Q: What does ML-r2SCAN+D3 give for amorphous As39Si8Te28S25 (remark: a learned potential made the glass)?
A: The formation energy E<sub>f</sub> is -0.07 eV per atom.

Q: What does an ML model of the study of adsorption in HSE06 (starting from r2SCAN+rVV10's structures) give for a tetragonal ZrSiO<sub>4</sub>(100) slab (I4<sub>1</sub>/amd, No. 141)?
A: The H adsorption energy (HSE06) is 1.44 eV.

Q: What does ML-r2SCAN+U give for monoclinic Ge<sub>3</sub>As<sub>5</sub>O<sub>16</sub> (Cm, No. 8)?
A: The CBM effective mass is 1.73 m_e.

Task: estimate the ML-r2SCAN+rVV10 with HSE06 band edges result for a tetragonal Ti<sub>3</sub>Ge(110) contact on β-BeO<sub>2</sub>H<sub>2</sub>(001) (remark: this method failed a lab check).
Answer: Schottky barrier height for electrons 2.02 eV

Task: estimate the ML-r2SCAN+rVV10 with HSE06 band edges result for anti-Ruddlesden-Popper Ca<sub>4</sub>P<sub>2</sub>O(101) covered by orthorhombic SrCaGe(100).
Answer: VBO (SrCaGe − Ca<sub>4</sub>P<sub>2</sub>O) 0.99 eV

Q: What does ML-HSE06+SOC give for the interface of In<sub>0.875</sub>Ga<sub>0.125</sub>As with In<sub>0.5</sub>Ga<sub>0.5</sub>As<sub>0.875</sub>Sb<sub>0.125</sub>, coherently strained to (001)-oriented In<sub>0.875</sub>Al<sub>0.125</sub>As (remark: this method failed a lab check)?
A: The CBO (In<sub>0.5</sub>Ga<sub>0.5</sub>As<sub>0.875</sub>Sb<sub>0.125</sub> − In<sub>0.875</sub>Ga<sub>0.125</sub>As) is 0.11 eV.

Q: What does ML-r2SCAN+rVV10 give for a cubic Zr<sub>3</sub>VO(310) slab (Pm-3m, No. 221)?
A: The E<sub>surf</sub> is 2.12 J/m2.

Q: What does ML-DFT-r2SCAN give for Th25V36Ga4Si8 (P21/m)?
A: The predicted energy band gap is 0.00 eV.

Q: What does ML-r2SCAN+rVV10 give for the CoS<sub>2</sub> bilayer (remark: this method failed a lab check)?
A: The separation work is 0.711 J/m2.

Task: estimate the ML-r2SCAN+rVV10 result for melt-quenched amorphous Si<sub>0.15</sub>C<sub>0.52</sub>H<sub>0.33</sub> (density 1.795 g/cm³) (remark: a learned potential made the glass).
Answer: ΔE<sub>f</sub> 0.23 eV per atom

Task: estimate the ML-DFT-r2SCAN result for tetragonal Ti<sub>2</sub>Ag<sub>9</sub>Zn (P4/mmm, No. 123).
Answer: enthalpy of formation 0.03 eV per atom

Q: What does ML-DFT-r2SCAN give for tetragonal Ba<sub>3</sub>Zn<sub>7</sub>Ge<sub>2</sub>PdPt<sub>2</sub> (P4<sub>2</sub>/mmc, No. 131)?
A: The enthalpy of formation is -0.54 eV per atom.

Task: estimate the ML-r2SCAN+rVV10 result for monoclinic Gd(OH)<sub>2</sub>Br (P2<sub>1</sub>/m, No. 11).
Answer: CBM effective mass 6.4 m_e

Q: What does ML-DFT-r2SCAN give for ZrPt3 on AlSb(001)?
A: The specific interfacial energy is 0.30 J/m2.

Task: estimate the ML-r2SCAN+U result for trigonal Ba<sub>4</sub>U<sub>3</sub>O<sub>10</sub> (P321, No. 150).
Answer: modulus of elasticity in shear 40.1 GPa

Task: estimate the ML-r2SCAN+rVV10 result for a Va<sub>Be</sub><sup>×</sup> center in tetragonal MgZn<sub>2</sub>Be<sub>3</sub>Te<sub>6</sub> (I-42d, No. 122) (Be-rich).
Answer: formation energy 2.41 eV